Estimated by a model fitted to DFT

Calculations on P63/mmc AuSn(10-10) on P-6m2 WC(10-10) with estimated r2SCAN+rVV10 yield an interfacial work of separation of 1.7 J/m2. Calculations on a film of NaTl-type LiGa(110) on rhombohedral LaAlO3(11-20) with estimated r2SCAN+rVV10 (remark: this method failed a lab check: work of separation) yield an interfacial work of separation of 1.1 J/m2.